Machine-learning estimates for known or invented materials (not calculations)

| Crystal | Symmetry | Case | Theory | Remark | Result |
|---|---|---|---|---|---|
| Al<sub>4</sub>GeC<sub>4</sub> | No. 58 | - | ML-r2SCAN shifted to the HSE06 gap | - | predicted onset above band gap 0.76 eV |
| CaO | Fm-3m | Li on Ca's site, in the growth that favours it most | ML-r2SCAN with HSE06 band edges | further charges may be stable | formation energy with Fermi level at valence band top (charge +2) 1.9 eV |